# ML estimates for materials that may not exist (not first-principles results)

Calculations on Sr2AgSb (Amm2, No. 38) with ML-r2SCAN+rVV10 yield an imaginary part of the relative permittivity at 633 nm of 10.6.
Calculations on UV30C30H (R-3) with ML-r²SCAN yield an imaginary part of the relative permittivity at 633 nm of 20.0.
With ML-r²SCAN, we obtain for HfPd6Sn (P4/mmm, No. 123) an imaginary part of the relative permittivity at 633 nm of 32.6.
With ML-r²SCAN, we obtain for Pt4Pd3Sn (Pmm2, No. 25) an imaginary part of the relative permittivity at 633 nm of 21.0.
With ML-r²SCAN, we obtain for Sc2Au5Al (Amm2, No. 38) an imaginary part of the relative permittivity at 633 nm of 18.3.
Calculations on TiVRh (Cmcm, No. 63) with ML-r²SCAN yield an imaginary part of the relative permittivity at 633 nm of 30.5.
With ML-r²SCAN, we obtain for Mn8Cu3Ga5 (P4/mmm, No. 123) an imaginary part of the relative permittivity at 633 nm of 17.5.
Calculations on Ce4Sc8Ga12Ni10Au (C2/m) with ML-r²SCAN yield an imaginary part of the relative permittivity at 633 nm of 19.9.
With ML-r2SCAN+rVV10, we obtain for CaSn2Bi (P4/mmm, No. 123) an imaginary part of the relative permittivity at 633 nm of 19.5.
Calculations on HfSc3Nb2Sb3 (Fd-3m) with ML-r²SCAN yield an imaginary part of the relative permittivity at 633 nm of 16.8.
With ML-r²SCAN, we obtain for La4Ag2In5 (P2/m, No. 10) an imaginary part of the relative permittivity at 633 nm of 16.4.
Calculations on Hf3Zr15Nb8Ir4 (Pm, No. 6) with ML-r²SCAN yield an imaginary part of the relative permittivity at 633 nm of 23.2.
Calculations on Li5ZnN4 (P4/m) with ML-r²SCAN yield an imaginary part of the relative permittivity at 633 nm of 2.3.
Calculations on MgTi2GaC (P4/mmm) with ML-r²SCAN yield an imaginary part of the relative permittivity at 633 nm of 22.0.
Calculations on Ni2Rh3Pt4 (C2/m, No. 12) with ML-r²SCAN yield an imaginary part of the relative permittivity at 633 nm of 29.1.
Calculations on Ca3Ga2Si3 (Cmcm, No. 63) with ML-r²SCAN yield an imaginary part of the relative permittivity at 633 nm of 12.3.